# Neural-network predictions for known or invented materials (not simulated directly)

With ML-r2SCAN+rVV10, we obtain for an AlP (100)/CuGaSe2 (110) junction (remark: this method failed a lab check) a work of separation per unit area of 1.40 J m-2.
With ML-r2SCAN, we obtain for Pr3Si2B15 (Pc, No. 7) (remark: 4f levels left out) an estimated electronic band gap of 0.00 eV.
With ML-r2SCAN+U, we obtain for the (31-1) surface plane of Cu8V7ReO32 (Cm, No. 8) (from the bulk band edges) a VBM depth below vacuum of 7.30 eV.
Calculations on a Cu2ZnSiS4 (010)/SrV2O6 (001) junction with ML-r2SCAN+rVV10 (remark: this method failed a lab check) yield a work of separation per unit area of 0.51 J m-2.
Calculations on Sc6TiBi3N2 (P-3) with ML-r2SCAN yield a bulk elastic modulus of 89 GPa.
Calculations on a dilute solid solution of manganese in Zr (zirconium) (P63/mmc, No. 194) with ML-r2SCAN yield a ΔH_sol (elemental solute reference) of 0.36 eV.
Calculations on the (20-1) surface plane of CaY2HfTe6 (C2/m, No. 12) with ML-r2SCAN yield a VBM depth below vacuum of 5.12 eV.
With ML-r2SCAN, we obtain for Re-doped Ti at 600 K a ΔG_seg at grain boundaries of -0.44 eV.
Calculations on interstitial Cd in ZnCd3Te4 (Amm2) with ML-r2SCAN+rVV10 with HSE06 band edges (remark: further charges may be stable) yield a (0/+1) CTL above the VBM of 1.38 eV.
With ML-r2SCAN+rVV10, we obtain for amorphous tin gallium zinc oxide (Sn0.65Ga0.21Zn0.14O1.755) (remark: a learned potential made the glass) a formation energy E_f of -1.77 eV per atom.
With ML-r2SCAN+rVV10, we obtain for NiSe2Sb3 (P63/mmc, No. 194) an estimated electronic band gap of 0.00 eV.
Calculations on ordered Mo0.5W0.5N2 (P6422, No. 181) with ML-r2SCAN yield a static relative permittivity of 19.2.
Calculations on a CaZn2As2 (0001)/trigonal La2O3 (0001) junction with ML-r2SCAN+rVV10 (remark: this method failed a lab check) yield a work of separation per unit area of 0.92 J m-2.
Calculations on the β-(Al0.75Ga0.25)2O3/β-Al0.25In0.5Ga1.25O3 interface (substrate: β-Ga2O3(−201)) with an ML model of a dielectric-dependent hybrid with spin–orbit coupling (remark: this method failed a lab check) yield a barrier height for holes going from β-Al1.5Ga0.5O3 to β-Al0.25In0.5Ga1.25O3 of -0.72 eV.
With ML-r2SCAN, we obtain for Ge3Ru2Au4O3F15 (P63, No. 173) an electron effective mass m* of 19.7 m0.
With ML-r2SCAN, we obtain for the (111) surface plane of Ba4RuWO10 (P4/mmm, No. 123) a surface energy of 0.59 J m-2.
Calculations on CaMgVF6 (P-31c) with ML-r2SCAN+U yield an electron effective mass m* of 0.57 m0.
Calculations on K2Tl2PdF6 (P1) with ML-r2SCAN yield a static relative permittivity of 9.9.
Calculations on Y3Se4 (C2/m, No. 12) with ML-r2SCAN yield a ρ(300 K) of 45.4 μΩ-cm.
Calculations on Ba2MgSeO6 (Fm-3m, No. 225) with ML-HSE06 yield an ε_inf of 3.79.
Calculations on amorphous YSiON (27 at.% Y, 14.5 at.% Si, 36.2 at.% O and 22.2 at.% N) with ML-HSE06 (remark: a learned potential made the glass) yield an estimated band gap including tail states of 3.92 eV.
Calculations on amorphous zirconium silicon lanthanum yttrium oxide (Zr0.41Si0.27La0.18Y0.14O1.84) with ML-r2SCAN (remark: a learned potential made the glass) yield a static dielectric constant of 17.1.
With ML-r2SCAN, we obtain for the (112) surface of Ca3Y2Sb4 (Pnma) a surface energy of 0.77 J m-2.
Calculations on a-SiO2/(Ti,Y)O_x/a-HfO2 (Ti:Y = 75:25 in the interlayer) with ML-r2SCAN (remark: a learned potential made the glass; this method failed a lab check; the HfO2 is largely crystalline) yield a threshold voltage shift ΔV_th of -0.119 V.
Calculations on amorphous Al-Ta-Y-O (cation ratio Al:Ta:Y = 81:11:8) with ML-HSE06 (remark: a learned potential made the glass) yield an estimated band gap including tail states of 5.22 eV.
Calculations on the InAlP (In content 56.25%)/In0.125Al0.875P0.5625Sb0.4375 interface (substrate: InP(001)) with ML-HSE06 with spin–orbit coupling (remark: this method failed a lab check) yield a barrier height for holes going from In0.5625Al0.4375P to In0.125Al0.875P0.5625Sb0.4375 of -0.45 eV.
Calculations on a dilute Y solute in Ta (Im-3m) with ML-r2SCAN yield a ΔH_sol (elemental solute reference) of 2.10 eV.
Calculations on Cr2(SeO3)F2 (Pnma) with ML-r2SCAN+U yield an estimated electronic band gap of 2.86 eV.
Calculations on one cadmium and one barium atom with their lattice sites swapped in Ba2CdTe3 (Pnma, No. 62) (charge: 0) with ML-r2SCAN yield a ΔE for site exchange of a nearby atom pair of 2.16 eV.
With ML-r2SCAN, quasi-harmonic to first order, we obtain for TmTa2N4 (Cmcm, No. 63) an average linear CTE at 300 K (r2SCAN) of 7.0 10⁻⁶/K.
Calculations on Li3LaSiAu4 (Pmc21, No. 26) with ML-r2SCAN yield a free-carrier plasma frequency of 3.49 eV.
Calculations on Ca5Y21Mg3Ga35Fe8 (Cm, No. 8) with ML-r2SCAN yield an E_f of -0.54 eV per atom.